Estimated by a model fitted to DFT

When a defect pair of S at the O position and a missing Sr atom in antiferrodistortive strontium titanium oxide is calculated with estimated HSE06 hybrid DFT (remark: shallow levels aren't counted), the (0/2-) CTL below the CBM is 1.54 eV.
We ran estimated HSE06 hybrid DFT on As on Hf's site next to C on O's site in HfZrO4 in Pc (an ordered alloy) (remark: shallow levels aren't counted) and found that its (5+/3+) CTL below the CBM is 3.08 eV.
When Sn on Ce's site next to Sn on Ce's site in ceria (CeO2) in Fm-3m is calculated with ML-predicted HSE06 hybrid DFT (remark: shallow levels aren't counted), the (0/-) CTL below the CBM is 0.26 eV.
We ran surrogate HSE06 hybrid DFT on a defect pair of a missing C atom and a Mn interstitial in 4H-carborundum in #186 (remark: shallow levels aren't counted) and found that its (2+/+) CTL below the CBM is 2.34 eV.
When a defect pair of W at the Mo position and a Mn interstitial in 2H-molybdenum(IV) sulfide is calculated with surrogate HSE06 hybrid DFT (remark: shallow levels aren't counted), the (2+/+) CTL below the CBM is 0.62 eV.
When interstitial C next to interstitial Na in C in Fd-3m is calculated with surrogate HSE06 hybrid DFT (remark: shallow levels aren't counted), the (0/-) CTL below the CBM is 1.8 eV.
We ran ML-HSE06 hybrid DFT on a defect pair of Si at the N position and Sn at the Ga position in wurtzite gallium(III) nitride (remark: shallow levels aren't counted) and found that its (4+/2+) CTL below the CBM is 3.19 eV.
When a defect pair of P at the Ga position and a missing Sb atom in zinc-blende gallium(III) antimonide is calculated with surrogate HSE06 hybrid DFT (remark: shallow levels aren't counted), the (0/-) CTL below the CBM is 0.3 eV.